Estimates, from a fitted model

# ML-estimated band gap [eV]; ML-estimated melting temperature [K]
SrBiI4 (C2/c, #15) | 1.8 788
Al9AgO14 | 6.1 1890
Sr6La2Co2Se2O11 | 1.7 1771
LiSmSnS4 | 2.3 1241
Sr3Ag2(SiS4)2 | 3.1 1367
Li0.5Zn0.12Ge1.5Ga0.88N3 | 3.5 1695
Ca2MoTeO7 | 3.9 1367
Fe2WO4 | 1.5 1652